ML-HSE06 gives a (100) slab of ZnC<sub>2</sub>N<sub>3</sub> (Cmcm) (from the bulk band edges) an E<sub>vac</sub> − E<sub>VBM</sub> of 6.94 eV.
ML-r2SCAN predicts that the (010) surface of NaBe2AlS4 (Pmn21) has a surface energy γ of 0.36 J m⁻².
ML-r²SCAN+rVV10 predicts that Ti-terminated titanium tin carbide (0001) (211 MAX structure) covered by nickel(111) (remark: this method failed a lab check) has an interface separation energy of 5.26 J m⁻².
ML-r2SCAN predicts that GdSc<sub>15</sub>O<sub>24</sub> (R-3) has a m<sub>h</sub>* of 5.5 m_e.